Surrogate-model predictions

Calculations on Bi on C's site next to O on C's site in C [Fd-3m] with ML-HSE06 hybrid DFT yield a complex binding energy (Bi_C′ + O_C′ → (Bi_C-O_C)′′, positive if bound) of 4.58 eV.

With estimated HSE06 hybrid DFT, we obtain for a defect pair of an In-on-Ga substitution and a Sn-on-Ga substitution (InGa–SnGa) in α-GaN a complex binding energy (In_Ga^× + Sn_Ga^• → (In_Ga-Sn_Ga)^•, positive if bound) of -0.02 eV.

Calculations on a defect pair of an As-on-Zr substitution and a missing Zr atom (AsZr–VZr) in ordered Hf0.5Zr0.5O2 [Pc] (ordered alloy structure) with estimated HSE06 hybrid DFT yield a complex binding energy (As_Zr′ + v_Zr′′′′ → (As_Zr-v_Zr)′′′′′, positive if bound) of 0.01 eV.

Calculations on migration of the Sn interstitial in zincblende ZnSe [F-43m] (q=0) with estimated HSE06 hybrid DFT yield a migration barrier of 0.75 eV.

Calculations on a defect pair of a Lu-on-Hf substitution and O on the Hf site (LuHf–OHf) in o-HfO2 [Pca21] with ML-predicted HSE06 hybrid DFT yield a complex binding energy (Lu_Hf′ + O_Hf′′′′ → (Lu_Hf-O_Hf)′′′′′, positive if bound) of 0 eV.

With surrogate HSE06 hybrid DFT, we obtain for a defect pair of a Si-on-N substitution and a Ti-on-Al substitution (SiN–TiAl) in 2H-AlN a complex binding energy (E_F = E_v + E_g/2, positive if bound) of 1.43 eV.

With ML-HSE06 hybrid DFT, we obtain for Hf on Zn's site next to La on Zn's site in ZnTe [F-43m] a complex binding energy (n-type limit, E_F = E_c, positive if bound) of 0.18 eV.

With surrogate r2SCAN meta-GGA, we obtain for Ru migration by the interstitial mechanism in BAs [F-43m] (zinc-blende, charge 0) a migration barrier of 1.5 eV.

With ML-predicted HSE06 hybrid DFT, we obtain for a defect pair of a Mo-on-Si substitution and C in an interstitial position (Mo_Si–C_i) in hafnon (HfSiO4) a complex binding energy (Mo_Si^•• + C_i^•• → (Mo_Si-C_i)^••••, positive if bound) of -0.78 eV.

Calculations on Ag on Ti's site next to N on O's site in rutile TiO2 [P42/mnm] with ML-estimated HSE06 hybrid DFT (remark: shallow levels aren't counted) yield a charge-state transition level (-4/+1) referenced to the VBM of 1.85 eV.

With ML-estimated HSE06 hybrid DFT, we obtain for a defect pair of an Al-on-C substitution and Fe in an interstitial position (Al_C–Fe_i) in 4H-SiC a complex binding energy (Al_C′ + Fe_i^× → (Al_C-Fe_i)′, positive if bound) of 0.38 eV.

Calculations on migration of the vanadium interstitial in zincblende InP [F-43m] (q=0) with ML-r2SCAN meta-GGA yield a migration barrier of 1.03 eV.

With surrogate HSE06 hybrid DFT, we obtain for a defect pair of a Mg-on-Cu substitution and Ni in an interstitial position (Mg_Cu–Ni_i) in cuprite Cu2O (remark: shallow levels aren't counted) a charge-state transition level (0/+1) referenced to the VBM of 1.52 eV.

With estimated HSE06 hybrid DFT, we obtain for a defect pair of a F-on-O substitution and a Se-on-O substitution (FO–SeO) in monoclinic ZrO2 a complex binding energy (n-type limit, E_F = E_c, positive if bound) of 0.44 eV.

Calculations on a defect pair of a Ga-on-Si substitution and a Zn-on-Si substitution (GaSi–ZnSi) in sinoite (Si2N2O) with ML-estimated HSE06 hybrid DFT (remark: shallow levels aren't counted) yield a charge-state transition level (-2/-1) referenced to the VBM of 1.86 eV.

Calculations on a defect pair of an O-on-As substitution and Fe in an interstitial position (O_As–Fe_i) in ZB GaAs with estimated HSE06 hybrid DFT (remark: shallow levels aren't counted) yield a charge-state transition level (0/+1) referenced to the VBM of 0.66 eV.

Calculations on a defect pair of a N-on-O substitution and a Se-on-O substitution (NO–SeO) in zircon (ZrSiO4) with estimated HSE06 hybrid DFT yield a complex binding energy (E_F = E_v + E_g/2, positive if bound) of 0.07 eV.

Calculations on a defect pair of a Mg-on-Sn substitution and Cl in an interstitial position (Mg_Sn–Cl_i) in rutile SnO2 with ML-HSE06 hybrid DFT (remark: shallow levels aren't counted) yield a charge-state transition level (0/+1) under the CBM of 2.17 eV.

Calculations on a defect pair of a Re-on-W substitution and a Ti-on-W substitution (ReW–TiW) in 2H-WSe2 with ML-HSE06 hybrid DFT yield a complex binding energy (Re_W^• + Ti_W′ → (Re_W-Ti_W)^×, positive if bound) of 0.44 eV.

Calculations on a defect pair of a Ga-on-O substitution and Cu in an interstitial position (Ga_O–Cu_i) in bixbyite In2O3 [Ia-3] with surrogate HSE06 hybrid DFT yield a complex binding energy (neutral defects, positive if bound) of 1.49 eV.

Calculations on a defect pair of a Ca-on-La substitution and a K-on-La substitution (CaLa–KLa) in rhombohedral perovskite LaAlO3 with estimated HSE06 hybrid DFT (remark: shallow levels aren't counted) yield a charge-state transition level (-1/0) under the CBM of 4.9 eV.

Calculations on Mg on Al's site next to Na on Al's site in theta-Al2O3 [C2/m] with ML-predicted HSE06 hybrid DFT yield a complex binding energy (Mg_Al′ + Na_Al^× → (Mg_Al-Na_Al)′, positive if bound) of 0.36 eV.

With ML-predicted HSE06 hybrid DFT, we obtain for a defect pair of an Ag-on-La substitution and a native O interstitial (Ag_La–O_i) in hexagonal La2O3 (remark: shallow levels aren't counted) a charge-state transition level (-2/0) referenced to the VBM of 1.42 eV.

With ML-HSE06 hybrid DFT, we obtain for a defect pair of a Fe-on-B substitution and C in an interstitial position (Fe_B–C_i) in hexagonal BN a complex binding energy (Fe_B^× + C_i^• → (Fe_B-C_i)^•, positive if bound) of 1.77 eV.